Approximate values from a learned model for known or invented materials (not simulated directly)

formula & symmetry & theory & hole mass [m_e] \\
\hline
RbKCdCl4 & I4mm & ML-r²SCAN+rVV10 & 1.83 \\
K4Fe4Te3S & R3m & ML-r²SCAN+rVV10 & 3.3 \\